# Learned estimates of DFT results for real and hypothetical materials (not simulated directly)

hexagonal CdS(11-20) deposited on SiC(110) (F-43m) | ML-r2SCAN+rVV10 with HSE06 band edges | valence band offset Ev(film) − Ev(substrate) -0.3 eV
P-4m2 AlGaAs2(100) [zincblende (110)] on P4/nmm CaHBr(001) | ML-r2SCAN+rVV10 with HSE06 band edges | valence band offset Ev(film) − Ev(substrate) 2.0 eV
cubic ZnS(110) deposited on GaAs(100), lattice match 2 | ML-r2SCAN+rVV10 with HSE06 band edges | valence band offset Ev(film) − Ev(substrate) -1.4 eV
ThOS(001) deposited on Rb2Se3(110) | ML-r2SCAN+rVV10 with HSE06 band edges | valence band offset Ev(film) − Ev(substrate) -1.2 eV
R-3m Ge4As2Te7(0001) on I4/mmm Na2HgO2(001) | ML-r2SCAN+rVV10 with HSE06 band edges | valence band offset Ev(film) − Ev(substrate) 0.6 eV
SrO(100) deposited on Bi2O2Se(101) | ML-r2SCAN+rVV10 with HSE06 band edges | valence band offset Ev(film) − Ev(substrate) -1.1 eV
Pm-3m Na3OCl(110) on R-3m TlErS2(0001) | ML-r2SCAN+rVV10 with HSE06 band edges (remark: 4f levels left out) | valence band offset Ev(film) − Ev(substrate) -1.2 eV
AlAs(100) deposited on cubic ZrO2(110) | ML-r2SCAN+rVV10 with HSE06 band edges | valence band offset Ev(film) − Ev(substrate) 3.6 eV
Sr4P2O(001) deposited on HgCdTe2(100) [zincblende (110)], lattice match 3 | ML-r2SCAN+rVV10 with HSE06 band edges | valence band offset Ev(film) − Ev(substrate) -0.1 eV
CuGaS2(101) deposited on Au2O3(110) | ML-r2SCAN+rVV10 with HSE06 band edges | valence band offset Ev(film) − Ev(substrate) 0.6 eV
CoF2(100) deposited on AlP(110) | ML-r2SCAN+rVV10 with HSE06 band edges | valence band offset Ev(film) − Ev(substrate) -2.0 eV
Pm-3m KMgF3(100) on I-42m Zr3GeO8(101) | ML-r2SCAN+rVV10 with HSE06 band edges | valence band offset Ev(film) − Ev(substrate) -2.6 eV
Sm2O2S(0001) deposited on rhombohedral LaAlO3(01-12) | ML-r2SCAN+rVV10 with HSE06 band edges (remark: 4f levels left out) | valence band offset Ev(film) − Ev(substrate) 0.3 eV
KF(100) deposited on BaS(100) | ML-r2SCAN+rVV10 with HSE06 band edges | valence band offset Ev(film) − Ev(substrate) -4.0 eV
NaLuS2(0001) deposited on NaMgAs(001) | ML-r2SCAN+rVV10 with HSE06 band edges | valence band offset Ev(film) − Ev(substrate) -1.5 eV
Pnma Sb2Se3(100) on Pm-3m SrSnO3(110) | ML-r2SCAN+rVV10 with HSE06 band edges | valence band offset Ev(film) − Ev(substrate) 2.0 eV
BaWO4(101) deposited on TaON(11-1) | ML-r2SCAN+rVV10 with HSE06 band edges | valence band offset Ev(film) − Ev(substrate) -1.7 eV
GaP(110) deposited on Te2SO7(110) | ML-r2SCAN+rVV10 with HSE06 band edges | valence band offset Ev(film) − Ev(substrate) 2.2 eV
Cmce KO(110) on Fd-3m La2Sn2O7(100) | ML-r2SCAN+rVV10 with HSE06 band edges | valence band offset Ev(film) − Ev(substrate) 1.1 eV
KBr(100) deposited on Cu2CdSnTe4(001) | ML-r2SCAN+rVV10 with HSE06 band edges | valence band offset Ev(film) − Ev(substrate) -2.6 eV
P63/mmc LiNbO2(0001) on Pnma BaH2(100) | ML-r2SCAN+rVV10 with HSE06 band edges | valence band offset Ev(film) − Ev(substrate) 2.6 eV
RuP2(010) deposited on cubic PbTiO3(100) | ML-r2SCAN+rVV10 with HSE06 band edges | valence band offset Ev(film) − Ev(substrate) 0.8 eV
Fm-3m BaSe(100) on F-43m BAs(110) | ML-r2SCAN+rVV10 with HSE06 band edges | valence band offset Ev(film) − Ev(substrate) -0.4 eV
Pm-3m TlCl(100) on C2/m GaTe(20-1) | ML-r2SCAN+rVV10 with HSE06 band edges | valence band offset Ev(film) − Ev(substrate) -0.2 eV
SnO2(110) deposited on Y6WO12(01-12) | ML-r2SCAN+rVV10 with HSE06 band edges | valence band offset Ev(film) − Ev(substrate) -0.8 eV
BiTaO4(010) deposited on BaMgF4(010) | ML-r2SCAN+rVV10 with HSE06 band edges | valence band offset Ev(film) − Ev(substrate) 3.6 eV
BaGeF6(11-20) deposited on La2Zr2O7(110) | ML-r2SCAN+rVV10 with HSE06 band edges | valence band offset Ev(film) − Ev(substrate) -3.7 eV
MgTi2O5(110) deposited on NaTlO2(10-14) | ML-r2SCAN+rVV10 with HSE06 band edges | valence band offset Ev(film) − Ev(substrate) -0.3 eV
C2 BaTi2O5(10-1) on C2/c Ba2ZnO3(001), fit 2 | ML-r2SCAN+rVV10 with HSE06 band edges | valence band offset Ev(film) − Ev(substrate) -0.1 eV
MgCl2(0001) deposited on LaInO3(100) | ML-r2SCAN+rVV10 with HSE06 band edges | valence band offset Ev(film) − Ev(substrate) -2.4 eV
Cu3AsS4(110) deposited on NaNO3(10-14) | ML-r2SCAN+rVV10 with HSE06 band edges | valence band offset Ev(film) − Ev(substrate) 3.0 eV
KNiF3(100) deposited on Bi2Se3(0001) | ML-r2SCAN+rVV10 with HSE06 band edges | valence band offset Ev(film) − Ev(substrate) -1.6 eV